Estimated by a model fitted to DFT

{"compound": "4H-silicon carbide", "space_group": "P63mc", "system": "B–Ga defect pair (BC–GaC)", "method": "ML-estimated DFT-HSE06", "binding energy of the complex for (B_{C}-Ga_{C})¹⁺ formed from B_{C}⁰ + Ga_{C}¹⁺ (isolated defects minus complex) [eV]": 1.27}
{"compound": "monoclinic hafnium oxide", "system": "C–Fe defect pair (CO–FeHf)", "method": "surrogate DFT-HSE06", "binding energy of the complex for (C_{O}-Fe_{Hf})⁴⁻ formed from C_{O}²⁻ + Fe_{Hf}²⁻ (isolated defects minus complex) [eV]": -1.16}